Machine-learning estimates, not calculations

- tetragonal molybdenum dioxide (100)/dysprosium chloride (010) junction: ML-predicted r²SCAN+rVV10 (remark: this method failed a lab check: work of separation) work of separation 0.25 J/m²
- Ni3Ge(110)/silicon triboride (010) junction: ML-predicted r²SCAN+rVV10 (remark: this method failed a lab check: work of separation) work of separation 4.15 J/m²
- diyttrium carbide (10-14)/strontium metasilicate (100) junction: ML-predicted r²SCAN+rVV10 (remark: this method failed a lab check: work of separation) work of separation 1.05 J/m²
- ScPt3(100)/Si3Ge(210) [diamond structure (310)] junction: ML-predicted r²SCAN+rVV10 (remark: this method failed a lab check: work of separation) work of separation 3.85 J/m²